Machine-learning estimates for known or invented materials (not first-principles results)

| Crystal | Method | Remark | Young modulus [GPa] |
|---|---|---|---|
| a-Ti0.44Ga0.3Ta0.26O1.98 | ML-r2SCAN+rVV10 | a learned potential made the glass | 103 |